Estimates from a network trained on simulations for materials that may not exist (not first-principles results):

* trigonal intermetallic Cs3Y2Ag2Ir9 [P31m]: ML-r²SCAN estimated band gap 0.0 eV
* monoclinic magnesium calcium zirconium oxide (MgCa7Zr12O32) [Cm]: ML-HSE06 estimated band gap 5.6 eV
* AuSc3N2 [P63/mmc], (0001) surface: ML-r²SCAN work function 4.1 eV
* tetragonal manganese palladium antimonide (MnPd6Sb) [P4/mmm], (110) face: ML-r²SCAN work function 4.5 eV
* glassy Ti-Ca-Ge-Nb-O (cation ratio Ti:Ca:Ge:Nb = 51:22:20:7): ML-r2SCAN+rVV10 (remark: a learned potential made the glass) Young's modulus 92 GPa
* monolayer BiOI on NiSi2(110): ML-r2SCAN+rVV10 unrelaxed work of separation 0.3 J/m²
* tetragonal silver indium aluminum sulfide (Ag7InAl8S16) [I-4], silver-site vacancy: ML-DD-RSH-CAM (remark: further charges may be stable) transition level above valence band (0/-1) 0.4 eV
* monoclinic Re4Si6I2O9 [Cm]: ML-G0W0 with spin-orbit coupling estimated band gap 2.8 eV
* ML SnSe in contact with Nb(100): ML-r2SCAN+rVV10 unrelaxed work of separation 4.5 J/m²
* R-3m GaGeTe(0001) with a P6_3/mmc Hf(0001) overlayer: ML-r2SCAN+rVV10 (remark: this method failed a lab check) work of separation 1.5 J/m²
* CaZrO3 [R3c]: ML-r2SCAN+rVV10 mean electron mass 1.9 electron masses
* orthorhombic Na3AlGeO5 [Pna2_1]: ML-r²SCAN (remark: without LO-TO splitting) top optical phonon 893 cm⁻¹